To the reader: each result here is what a machine-learned model estimates the named functional would give, not a calculation or measurement. Some random noise has been added.

Surrogate HSE06 | a vacancy decorated with two Ga and one Sb on adjacent substitutional sites in Ge (Fd-3m) | total neutral-cluster binding energy | about 2.7 eV
Question: For the Pt3Si/SiGe(110) heterointerface hosting Sc at an interstitial site (remark: an idealized interface), what is the interfacial dopant segregation energy in surrogate r2SCAN? Answer: -3.4 eV.
According to surrogate r2SCAN, the segregation energy (negative when the best interface site is more stable than a site inside the semiconductor) for one As atom in place of a host Si atom where Y2In meets Si(111) (remark: an idealized interface) equals about -1.69 eV.
Going by surrogate HSE06, the complex binding energy (sum of the two neutral formation energies minus that of the neutral pair) for the Se_Si substitutional defect immediately neighbouring C on the Ge sublattice in SiGe (F-43m) should be 0.86 eV.
Surrogate r2SCAN interfacial dopant segregation energy for N on a host lattice site at an interface site in the RuO2/Si(001) stack (remark: an idealized interface): -2.8 eV.
For the relaxed film-substrate work of separation for spinel-type MgGa2O4(001) coated with Ni(111), with 13.0 atoms/nm² of O at the boundary (remark: not checked against measurements), the surrogate r2SCAN value is 0.16 J/m2.
